Estimates, from a fitted model

Table. ML-estimated band gap energy [eV].
Mn(AsSe2)2 is 1.12
AsBaLi is 1.31
HfO4Ta is 1.34
Cl4Cs2Ni is 3.13
Zn0.75Mg0.25Se2 is 1.96
Mg0.9Cd0.1Se is 3.74
As2BiC6Cu [P-31c] is 1.93
Cs3Ta0.75Nb8.25Te4O32 is 3.37
Mg3S6TbY is 3.03
Cs2Mn3Se4 is 2.41
As2KS6Yb is 1.67
Br2O2Sr2Zn is 3.55
Gd3NiO13Os2Sr2 is 1.18
Hf0.2Sn1.8WO6 is 2.58
MnSe0.564Te1.316 is 0.81
CsGdMgTe3 is 2.47
Ga0.99Si0.01Se is 2.13
CaNiO5Tm2 is 2.79
Ba2Bi1.17As0.83Se5 is 1.10
PrAsSeSO is 1.43
K2ReAs2.34H6.66 is 2.25
ZrTa0.8Nb0.2N3 is 1.61
Rh0.134Ir0.536S2 is 1.41
Ca0.0098ScTi0.0002CuO2 is 3.88